# A fitted model's guesses for real and hypothetical materials

SrRhAsO6 (P312) by ML-r²SCAN → elastic stiffness C44 42 GPa